Estimated by a model fitted to DFT

Compound	Symmetry	System	Method	Remark	Result
monoclinic HfO2	-	Ti incorporated on the Hf sublattice adjacent to W incorporated on the Hf sublattice (TiHf–WHf)	estimated HSE	shallow levels aren't counted	trap level Et − Ev (2−/3−) 5.55 eV
SiC	P6_3mc, No. 186	migration of the Fe(Si)–Va(Si) pair, 4H, q=-1	estimated r²SCAN	-	migration barrier 3.58 eV
alpha-GaN	-	F incorporated on the N sublattice adjacent to an interstitial Be atom (F(N)–Be(i))	ML-HSE	-	complex binding energy ((F(N)–Be(i))⁰ formed from F(N)⁰ + Be(i)²⁺ + 2 e⁻, energy cost of separating the pair) 1.22 eV
alpha-quartz SiO2	P3_221, No. 154	Ca incorporated on the Si sublattice adjacent to Zr incorporated on the Si sublattice (CaSi–ZrSi)	ML-HSE	shallow levels aren't counted	trap depth Ec − Et (2+/+) 7.62 eV
θ-Al2O3	-	B incorporated on the Al sublattice adjacent to an interstitial Na atom (B(Al)–Na(i))	ML-estimated HSE	shallow levels aren't counted	trap level Et − Ev (2+/+) 0.11 eV